Estimates for ideal, clean interfaces

According to surrogate r²SCAN+rVV10, Pd(111) on caesium chloride-type RuSi(110) (remark: this method has passed no lab check, and failed one on pairs that react) has an interface separation energy of 4.1 J m-2.
At the surrogate r²SCAN+rVV10 level, the HfRu(111) [Pm-3m]/K2PdCl4(111) [P4/mmm] interface (remark: this method failed a lab check: work of separation) shows a work of separation per unit area of 2.06 J m-2.
At the surrogate r²SCAN+rVV10 level, F-43m BN(100) on I4/mmm Ba2SnO4(001) shows a work of separation per unit area of 0.91 J m-2.
At the surrogate r²SCAN+rVV10 level, the YMg(110) [Pm-3m]/Ti2AlC(0001) [P63/mmc] interface shows a work of separation per unit area of 2.87 J m-2.
At the surrogate r²SCAN+rVV10 level, the NiSi2(111) [Fm-3m]/RuAl(111) [Pm-3m] interface shows a work of separation per unit area of 5.29 J m-2.
According to surrogate r²SCAN+rVV10, the Er(10-10) [P63/mmc]/SrTiO3(100) [Pm-3m] interface (remark: this method failed a lab check: work of separation) has a work of separation per unit area of 2.84 J m-2.
At the surrogate r²SCAN+rVV10 level, the Ta2Se(001) [P4/nmm]/KPrO2(10-14) [R-3m] interface (remark: this method failed a lab check: work of separation) shows a work of separation per unit area of 0.42 J m-2.
At the surrogate r²SCAN+rVV10 level, the Pd(111) [Fm-3m]/Sr(0001) [P63/mmc] interface shows a work of separation per unit area of 3.07 J m-2.
At the surrogate r²SCAN+rVV10 level, the Rh2P(110) [Fm-3m]/Co(111) [Fm-3m] interface shows a work of separation per unit area of 3.43 J m-2.
According to surrogate r²SCAN+rVV10, Mg(0001) on ZrO2(−111) (baddeleyite type) (remark: this method failed a lab check: a work of adhesion's change between two substrates) has an interface separation energy of 0.99 J m-2.
At the surrogate r²SCAN+rVV10 level, Pbam Ru5Si3(110) on Fm-3m Pd(110) shows a work of separation per unit area of 4.64 J m-2.
According to surrogate r²SCAN+rVV10, the Ge(110) [Fd-3m]/RbLuS2(10-14) [R-3m] interface has a work of separation per unit area of 0.62 J m-2.